Estimated by a model fitted to DFT

We ran ML-HSE06 on the nearest-neighbour pair of the I-on-O substitution and substitutional W on the Hf site in monoclinic HfO2 (remark: shallow levels aren't counted) and found that its E(-2/-3) − E_VBM is 5.53 eV.

When beryllium in place of one titanium atom next to a missing oxygen atom in anatase (TiO2) is calculated with surrogate HSE06, the binding energy (positive if they attract) (between neutral defects) is 5.86 eV.

We ran surrogate HSE06 on the Na_In-Zr_Zn complex in crystalline InGaZnO4, with Ga and Zn ordered in rows and found that its fixed-charge binding energy for Na_In(-2) + Zr_Zn(+2) → Na_In–Zr_Zn(0) is 1.35 eV.

We ran ML-estimated HSE06 on C on Ga's site next to interstitial Ga in wurtzite GaN [P63mc] and found that its defect-pair binding energy for C_Ga(+1) + Ga_i(+3) → C_Ga–Ga_i(+4) is 1.16 eV.

We ran ML-estimated HSE06 on the Sc-on-Si substitution and one Li atom in an interstitial position on neighbouring sites in β-Si3N4 [P63/m] (remark: shallow levels aren't counted) and found that its +1/0 transition level relative to the CBM (downward) is 5.74 eV.

When the nearest-neighbour configuration of a single W atom replacing Al and an empty O lattice site in α-Al2O3 is calculated with ML-estimated HSE06, the pair binding energy (W_Al(0) + v_O(0) → W_Al–v_O(0)) is 1.69 eV.

When Be on Ge's site next to C on Ge's site in germanium is calculated with estimated HSE06, the pair binding energy (Be_Ge(-2) + C_Ge(0) → Be_Ge–C_Ge(-2)) is 0.05 eV.

When the nearest-neighbour configuration of a single Fe atom replacing Si and one O atom in an interstitial position in α-quartz SiO2 is calculated with estimated HSE06, the complex binding energy with E_F at the conduction band's bottom is -1.23 eV.

When Ni in place of one Al atom paired with a Si_Al substitution in wurtzite AlN is calculated with ML-estimated HSE06, the energy released by the reaction Ni_Al(-1) + Si_Al(+1) → Ni_Al–Si_Al(0) is 0.56 eV.

When a Cu vacancy beside a Zr atom occupying a Cu site in cuprite Cu2O is calculated with estimated HSE06, the binding energy of the complex formed via Zr_Cu(+1) + v_Cu(-1) → Zr_Cu–v_Cu(0) is 0.97 eV.

We ran ML-HSE06 on fluorine at a carbon site next to tellurium replacing a silicon atom in 4H-SiC [P63mc] (remark: shallow levels aren't counted) and found that its +2/+1 ionization level above the VBM is 1.57 eV.

We ran estimated HSE06 on a nearest-neighbor pair of lanthanum replacing an indium atom and a hafnium atom occupying an indium site in zinc-blende InP and found that its binding energy for E_F pinned at mid-gap is 0.04 eV.

When In_Si bound to a nearest-neighbour Si vacancy in CoSi2 (fluorite-type) is calculated with surrogate r2SCAN, the migration energy is 2.21 eV.

When the Si_B-Fe_i complex in BN [F-43m] is calculated with estimated HSE06, the stabilization energy of the pair in Si_B(+1) + Fe_i(+1) → Si_B–Fe_i(+2) is -0.81 eV.

When an extra, interstitial Cl atom beside substitutional K on the Ga sublattice in β-Ga2O3 [C2/m] is calculated with estimated HSE06, the binding energy (positive if they attract) (K_Ga(-2) + Cl_i(0) → K_Ga–Cl_i(-2)) is 0.68 eV.

We ran ML-HSE06 on interstitial Zr beside In replacing a Si atom in zircon, ZrSiO4 (remark: shallow levels aren't counted) and found that its +2/+1 thermodynamic level (from VBM) is 3.96 eV.

We ran ML-predicted HSE06 on the Zn_In-Fe_i pair in bixbyite In2O3 and found that its binding energy (positive if they attract) (Fermi level at the conduction band's bottom) is 0.89 eV.

When the Na_i defect and substitutional N on the O site side by side in ceria (CeO2) [Fm-3m] is calculated with surrogate HSE06, the binding energy of the 0 complex is 0.39 eV.

We ran ML-HSE06 on Cd in place of one Sn atom next to substitutional La on the Sn sublattice in tetragonal SnO (remark: shallow levels aren't counted) and found that its location of ε(+1/-1) above the valence band edge is 0.23 eV.

When diffusing Ru interstitials [+2] in BeO (wurtzite) is calculated with surrogate r2SCAN, the migration barrier is 2.09 eV.

When the Al_Zr-Br_O pair in Hf0.5Zr0.5O2 in hafnia's polar orthorhombic form, with Hf and Zr in alternate (001) planes is calculated with ML-estimated HSE06, the energy gain upon Al_Zr(-1) + Br_O(-1) → Al_Zr–Br_O(-2) is 0.81 eV.

We ran surrogate r2SCAN on Cr_i carrying total charge +2 in MgO [Fm-3m] (rock-salt) and found that its energy barrier for diffusion (excluding formation) is 0.65 eV.

We ran ML-predicted HSE06 on a pair made of an interstitial vanadium atom and a substitutional Ge impurity at the Ga site in gallium arsenide (remark: shallow levels aren't counted) and found that its transition level above valence band (+2/+1) is 0.81 eV.

We ran ML-HSE06 on yttrium migration by the vacancy mechanism in GaSb [F-43m] (zinc-blende, on Ga's site, paired with a vacancy of Ga, charge -1) and found that its energy barrier for diffusion (excluding formation) is 1.99 eV.

We ran surrogate HSE06 on Si on C's site next to interstitial K in diamond and found that its binding energy with the Fermi level at the valence band's top is -0.19 eV.

When Cu on Si's site next to Sr on Si's site in hafnon, HfSiO4 is calculated with estimated HSE06, the charge-conserving binding energy for Cu_Si(-1) + Sr_Si(-1) → Cu_Si–Sr_Si(-2) is 0.71 eV.

We ran ML-predicted HSE06 on Au on the Si site next to a Cu interstitial in diamond cubic Si (remark: shallow levels aren't counted) and found that its ε(+1/0) − E_V is 0.31 eV.

When cobalt migration by the interstitial mechanism in LiTaO3 [R3c] (rhombohedral, charge +2) is calculated with estimated r2SCAN, the rate-limiting migration barrier is 1.86 eV.

We ran ML-predicted HSE06 on a single N interstitial with B substituting for Si as its nearest neighbour in SiGe, ordered as zinc blende (the real alloy is random) (remark: shallow levels aren't counted) and found that its 0/-1 level, VBM-referenced is 0.67 eV.

When the first-neighbour pair formed by a single As atom replacing Zn and interstitial K in sphalerite ZnSe is calculated with ML-estimated HSE06 (remark: shallow levels aren't counted), the ε(+1/0) − E_V is 1.24 eV.

When the +3 state of the Lu interstitial in ZnO [P63mc] (wurtzite) is calculated with estimated r2SCAN, the migration enthalpy is 1.17 eV.

We ran ML-HSE06 on the Ti_O substitutional defect immediately neighbouring B occupying one Sr site in tetragonal SrTiO3 (remark: shallow levels aren't counted) and found that its thermodynamic +7/+5 level above the valence band is 1.81 eV.